Estimates from a network trained on simulations for known or invented materials (not first-principles results).

Mg2SiO4 [P2_1/c, monoclinic], lithium at the magnesium position | ML-DFT-HSE06 (remark: further charges may be stable) | donor level (0/+1) above E_v 0.23 eV
V2HfO7 [Pa-3, cubic], tantalum at the hafnium position | ML-DFT-HSE06 (remark: further charges may be stable) | donor level (0/+1) above E_v 3.26 eV
Li8PbO6 [R-3], Bi on Pb's site | ML-DFT-HSE06 (remark: further charges may be stable) | donor level (0/+1) above E_v 1.82 eV
CdS [P6_3mc, hexagonal], yttrium at the cadmium position | ML-r2SCAN+rVV10 with HSE06 band edges (remark: further charges may be stable) | donor level (0/+1) above E_v 2.15 eV